Rough figures, taken from calculations and perturbed at random

Calculations on a pair made of a missing gallium atom and a manganese dopant on a gallium site in hexagonal GaN with approximate DFT-HSE06 yield a binding energy (positive if they attract) (Mn_Ga(-1) + v_Ga(-1) → Mn_Ga–v_Ga(-2)) of 0.72 eV.

With approximate DFT-HSE06, we obtain for a pair made of a missing oxygen atom and a germanium dopant on an aluminum site in corundum (Al2O3) (remark: Ge_Al–v_O(-3) can rearrange into a lower defect; Ge_Al–v_O can rearrange into a lower defect; some electrons of Ge_Al(-3) may be the host's own) a binding energy (positive if they attract) (Fermi level at the conduction band's bottom) of 3.15 eV.

Calculations on a pair made of a scandium dopant on a silicon site and a chlorine dopant on a carbon site in 4H-SiC with approximate DFT-HSE06 yield a binding energy (positive if they attract) (Cl_C(-1) + Sc_Si(-1) → Cl_C–Sc_Si(-2)) of 0.42 eV.

Calculations on a pair made of a lanthanum dopant on a zirconium site and an aluminum dopant on a zirconium site in monoclinic ZrO2 with approximate DFT-HSE06 (remark: the host may rearrange around Al_Zr–La_Zr(0)) yield a binding energy (positive if they attract) (Al_Zr(0) + La_Zr(0) → Al_Zr–La_Zr(0)) of 2.12 eV.

Calculations on a pair made of an interstitial sodium atom and a sulfur dopant on an oxygen site in alpha-quartz SiO2 with approximate DFT-HSE06 (remark: S_O–Na_i(+3) may not be converged; the host may rearrange around S_O–Na_i(+3); S_O(+2) may not be converged; the host may rearrange around S_O(+2)) yield a binding energy (positive if they attract) (Fermi level at the valence band's top) of -1.81 eV.

With approximate DFT-HSE06, we obtain for a pair made of a missing gallium atom and a tellurium dopant on an arsenic site in zinc-blende GaAs (remark: v_Ga can rearrange into a lower defect) a binding energy (positive if they attract) (Te_As(+1) + v_Ga(-1) → Te_As–v_Ga(0)) of 0.88 eV.

Calculations on Al on Hf's site next to F on O's site in HfZrO4 in Pc (an ordered alloy) with approximate DFT-HSE06 yield a binding energy (positive if they attract) (Al_Hf(0) + F_O(+1) → Al_Hf–F_O(+1)) of 0.47 eV.

Calculations on Zn on Al's site next to a vacancy of Al in wurtzite AlN in P63mc with approximate DFT-HSE06 (remark: Zn_Al–v_Al can rearrange into a lower defect; v_Al can rearrange into a lower defect) yield a binding energy (positive if they attract) (Fermi level at mid-gap) of -0.77 eV.

With approximate DFT-HSE06, we obtain for a pair made of a zirconium dopant on a hafnium site and a zirconium dopant on a hafnium site in orthorhombic HfO2 in Pca2_1 a binding energy (positive if they attract) (Fermi level at the conduction band's bottom) of -0.58 eV.